# Approximate values from a learned model

crystal & symmetry & case & theory & remark & result \\
\hline
Sr5WPt4 & P4/mmm, #123 & - & ML-r²SCAN & - & G-modulus 26 GPa \\
LiCr2N3 & Pmmm, #47 & - & ML-r²SCAN & - & direction-averaged coefficient of linear thermal expansion (CLTE) at 300 K 10 ppm/K \\
hexagonal ZnS(0001)A [4H polytype] covered by L12 ThRh3(100) & - & - & ML-r2SCAN+rVV10 with HSE06 band edges & this method failed a lab check & E_c − E_F at the interface 1.8 eV \\
lithium metaniobate & R-3, #148 & - & ML-HSE & - & predicted VBM–CBM gap 5.5 eV \\
copper cadmium tin sulphide & I-42m, #121 & - & ML-r²SCAN & - & direction-averaged coefficient of linear thermal expansion (CLTE) at 300 K 9 ppm/K \\
ZrTi2C & Cmcm & - & ML-r²SCAN & - & intrinsic resistivity at 300 K 38 μΩ cm \\
hexagonal InGaO3(0001) covered by tetragonal FePd(001) & - & - & ML-r2SCAN+rVV10 with HSE06 band edges & this method failed a lab check & E_c − E_F at the interface -0.1 eV \\
LiBiO2F4 & P-421m & - & ML-HSE & - & predicted VBM–CBM gap 3.8 eV \\
amorphous Ge-Ga-Te-In (28 at.% Ga, 23 at.% Te and 16 at.% In, balance Ge) & - & - & ML-r2SCAN+rVV10 & a learned potential made the glass & formation energy relative to the pure elements 0.0 eV atom⁻¹ \\
YAlTaSi6 & P6mm, #183 & (0001)-oriented surface & ML-r²SCAN & - & γ_surf 1.3 J/m2 \\
Ta3Sn4Mo2 & C2/m, #12 & - & ML-r²SCAN & - & plasma frequency ω_p 3.0 eV \\
Fr2CsLuF6 & Fm-3m, #225 & (100)-oriented surface & ML-r²SCAN & - & γ_surf 0.2 J/m2 \\
orthorhombic SrHfO3(010) deposited on orthorhombic InVO4(011) & - & - & ML-r2SCAN+rVV10 with HSE06 band edges & - & ΔE_v (SrHfO3 relative to InVO4) 1.1 eV \\
ScCr3Ga4N4 & P4/nmm, #129 & - & ML-r²SCAN & - & plasma frequency ω_p 3.1 eV \\
Ba3WS6 & R-3, #148 & - & ML-r²SCAN & - & hole effective mass m_h* 2.5 m0 \\
Ag3Mo/HfO2, with 4.5 O/nm² at the interface & - & - & ML-r²SCAN & a learned potential made the glass & ideal work of separation with unrelaxed surfaces 2.5 J/m2 \\